Estimated by a model fitted to DFT

| compound | functional | work of separation [J/m²] |
|---|---|---|
| Cs (110)/TaSe3 (001) junction | surrogate r²SCAN+rVV10 | 1.19 |